Task: estimate the ML-r2SCAN+U+rVV10 shifted to the HSE06 gap result for Rb3Ta2Cl9 (space group P63/mmc).
Answer: α_dir(589 nm) 0.8 per μm

Task: estimate the ML-r2SCAN shifted to the HSE06 gap result for LuP2O2N3 (space group Fdd2).
Answer: α_dir(589 nm) 0.0 per μm

Q: What does ML-r2SCAN shifted to the HSE06 gap give for Cs4K3AlHgF12 (space group Cm)?
A: The α_dir(589 nm) is 0.0 per μm.

Task: estimate the ML-r2SCAN shifted to the HSE06 gap result for LiGaSnF6 (space group P312).
Answer: α_dir(589 nm) 0.0 per μm

Task: estimate the ML-r2SCAN+rVV10 shifted to the HSE06 gap result for Rb2SnSeS2 (space group C2/m).
Answer: α_dir(589 nm) 0.0 per μm

Task: estimate the ML-r2SCAN+U shifted to the HSE06 gap result for SrMo(PO4)2 (space group P-3).
Answer: α_dir(589 nm) 0.1 per μm

Task: estimate the ML-r2SCAN+U shifted to the HSE06 gap result for Ac2FeAlO6 (space group P4/mbm).
Answer: α_dir(589 nm) 0.0 per μm

Q: What does ML-r2SCAN shifted to the HSE06 gap give for NaSrF3 (space group P4/mbm)?
A: The α_dir(589 nm) is 0.0 per μm.